Values estimated by a neural network (not calculations):

We ran ML-r2SCAN+rVV10 with HSE06 band edges on Pt3Sn(111)/fluorite-structured barium fluoride (111) and found that its electron barrier is 4.02 eV.
We ran ML-r2SCAN+rVV10 on amorphous Sc0.38Zr0.32La0.3O1.66 (remark: a learned potential made the glass) and found that its density is 5.26 g/cm³.
We ran an ML model of a learned potential on amorphous Ge36Mg21Se30Te13 and found that its density is 4.44 g/cm³.
When triclinic CoMg2Ti3P6O24 [P1, no. 1] is calculated with ML-HSE06 hybrid DFT, the predicted band gap is 2.78 eV.
We ran ML-DD-RSH-CAM on Al_Si in hexagonal silicon carbide [P63mc, no. 186] (remark: further charges may be stable) and found that its transition level above valence band (0/-1) is 0.50 eV.
We ran ML-r2SCAN meta-GGA on the (111) surface of Ag2ZnMnTe4 [I-42m] and found that its surface energy is 0.29 J/m².
When Nb(110) on CaSnO3(001) (orthorhombic perovskite structure) is calculated with ML-r2SCAN+rVV10 with HSE06 band edges, the electron barrier is 0.11 eV.
When Co15PbGe16P32 [P-4] is calculated with ML-HSE06 hybrid DFT, the energy of formation is -0.28 eV per atom.
We ran ML-r2SCAN+rVV10 with HSE06 band edges on Au_Cd in cubic Cd4TeSe3 [P-43m, no. 215] (at the defect's most favorable μ limit) (remark: further charges may be stable) and found that its formation energy with Fermi level in mid gap is 1.06 eV.
When orthorhombic Zn2Gd(031) [Imma, no. 74] is calculated with ML-r2SCAN meta-GGA, the work function is 3.47 eV.
We ran ML-r2SCAN+rVV10 on molybdenum ditelluride monolayer in contact with zirconium ditelluride and found that its unrelaxed work of separation is 0.27 J/m².
We ran ML-HSE06 hybrid DFT on amorphous Al39Sb36Ta22Ti3 oxynitride with 33% N (remark: a learned potential made the glass) and found that its predicted gap with tail states is 3.11 eV.